According to ML-r2SCAN, the (100) facet of orthorhombic lanthanum zirconium oxide (La$_2$Zr$_2$O$_7$) [Cmc2$_1$, No. 36] (from the bulk band edges) has an electron affinity (EA) of 0.91 eV.

At the ML-r2SCAN level, the (11-1) surface of Ga2Ge2O7 [C2/c] (from the bulk band edges) shows an electron affinity (EA) of 5.05 eV.

At the ML-r2SCAN level, a (100)-oriented cubic Bi$_5$In$_3$O$_{12}$ surface [Ia$\bar{3}$d, No. 230] (from the bulk band edges) shows an electron affinity (EA) of 2.97 eV.

According to ML-HSE06, a (10$\bar{1}$1)-oriented rhombohedral AgIn$_3$O$_6$ surface [R$\bar{3}$, No. 148] (from the bulk band edges) has an electron affinity (EA) of 5.20 eV.

At the ML-r2SCAN level, a (130)-oriented orthorhombic Gd$_2$O$_5$Zn$_2$ surface [C222$_1$, No. 20] (from the bulk band edges) shows an electron affinity (EA) of 2.43 eV.

According to ML-HSE06, the (11-20) surface of SrGeF6 [R-3m] (from the bulk band edges) has an electron affinity (EA) of 2.59 eV.

At the ML-HSE06 level, a (110)-oriented tetragonal La$_3$N$_5$S$_2$Ta$_2$ surface [I4/mmm, No. 139] (from the bulk band edges) shows an electron affinity (EA) of 4.22 eV.

According to ML-HSE06, a (100)-oriented defect chalcopyrite zinc aluminum selenide surface (from the bulk band edges) has an electron affinity (EA) of 4.18 eV.

At the ML-r2SCAN level, the (100) facet of cubic cadmium aluminum oxide (CdAl$_2$O$_4$) [Fd$\bar{3}$m, No. 227] (from the bulk band edges) shows an electron affinity (EA) of 2.84 eV.

According to ML-HSE06, the (101) surface of LiSrSb [Pnma] (from the bulk band edges) has an electron affinity (EA) of 2.10 eV.

According to ML-HSE06, a (100)-oriented zinc-blende ZnO surface (from the bulk band edges) has an electron affinity (EA) of 3.86 eV.

According to ML-r2SCAN, the (12-31) surface of Mg6Si2Ge3 [P-6] (from the bulk band edges) has an electron affinity (EA) of 3.64 eV.

At the ML-r²SCAN+rVV10 level, the (110) surface of Mn2ZrS4 [P4122] (from the bulk band edges) shows an electron affinity (EA) of 4.75 eV.

At the ML-HSE06 level, a (001)-oriented tetragonal BNbO$_4$ surface [I4$_1$/a, No. 88] (from the bulk band edges) shows an electron affinity (EA) of 4.18 eV.

According to ML-HSE06, a (10$\bar{1}$)-oriented monoclinic LiO$_8$Ta$_3$ surface [P2$_1$/c, No. 14] (from the bulk band edges) has an electron affinity (EA) of 4.82 eV.

According to ML-r2SCAN, the (01-1) surface of AlRe3Bi2Mo6O29 [P1] (from the bulk band edges) has an electron affinity (EA) of 4.95 eV.